A fitted model's guesses for possibly hypothetical materials (not simulated directly):

tetragonal Zr3Si(100) contact on cubic BP(100); ML-r2SCAN+rVV10 with HSE06 band edges (remark: this method failed a lab check); electron barrier: 0.86 eV